Surrogate-model predictions

Compound & Symmetry & System & Method & Remark & Result \\
\hline
zinc selenide (ZnSe) & - & Sb substituting for Zn next to the Li interstitial & ML-HSE & shallow levels aren't counted & transition level above valence band (+2/+1) 1.45 eV \\
4H-silicon carbide & - & vanadium substituting for Si next to the K interstitial & ML-HSE & shallow levels aren't counted & transition level above valence band (+1/0) 1.46 eV \\
monoclinic ZrO2 & P21/c & Ti on Zr's site next to interstitial Zr & ML-estimated HSE & shallow levels aren't counted & transition level above valence band (+3/+2) 3.29 eV \\
α-alumina & R-3c & N substituting for O next to Sc substituting for Al & ML-predicted HSE & shallow levels aren't counted & transition level above valence band (+1/0) 1.56 eV \\
beta-Ga2O3 & C2/m & Se on O's site next to Ti on Ga's site & ML-HSE & shallow levels aren't counted & transition level above valence band (+3/+1) 1.11 eV \\
ordered Hf0.5Zr0.5O2 & Pc & Al substituting for Zr next to Lu substituting for Hf, an ordered alloy & surrogate HSE & shallow levels aren't counted & transition level above valence band (+1/0) 0.54 eV \\
cubic yttrium oxide & - & Cu substituting for Y next to F substituting for O & ML-estimated HSE & shallow levels aren't counted & transition level above valence band (-1/-3) 5.51 eV \\
gallium nitride (GaN) & - & Al substituting for Ga next to Cl substituting for N & ML-estimated HSE & shallow levels aren't counted & transition level above valence band (+2/0) 2.97 eV \\
2H-MoS2 & P63/mmc & C on S's site next to Zr on Mo's site & ML-predicted HSE & shallow levels aren't counted & transition level above valence band (-1/-2) 0.57 eV \\
rutile SnO2 & P42/mnm & interstitial Co next to interstitial H & ML-HSE & shallow levels aren't counted & transition level above valence band (+4/+3) 0.22 eV \\
aluminum arsenide (AlAs) & - & Cl substituting for As next to Cl substituting for As & estimated HSE & shallow levels aren't counted & transition level above valence band (+2/+1) 1.43 eV \\
baddeleyite-type hafnium oxide & - & Ta substituting for Hf next to the Ni interstitial & estimated HSE & shallow levels aren't counted & transition level above valence band (+2/+1) 2.91 eV \\
alpha-quartz SiO2 & P3221 & vacancy of O next to interstitial Si & ML-predicted HSE & shallow levels aren't counted & transition level above valence band (0/-1) 6.56 eV \\
cubic indium oxide & - & S substituting for O next to Y substituting for In & ML-estimated HSE & shallow levels aren't counted & transition level above valence band (+2/0) 1.65 eV \\
silicon (Si) & - & substitutional Au impurity next to a substitutional Zn impurity & ML-estimated HSE & shallow levels aren't counted & transition level above valence band (+1/0) 0.14 eV \\
cubic scandium oxide & Ia-3 & As substituting for Sc next to Ga substituting for Sc & ML-estimated HSE & shallow levels aren't counted & transition level above valence band (0/-2) 4.47 eV \\